Formula & Space group & Method & Result \\
\hline
K3TlNbO3F3 & R3c & ML-r2SCAN+rVV10 & m$_{dh}$* 7.1 m_0 \\
BaGa$_3$SiSr & #6 & ML-r2SCAN+rVV10 & imaginary dielectric function ε$_2$ (interband only) at 3 eV 14.6 \\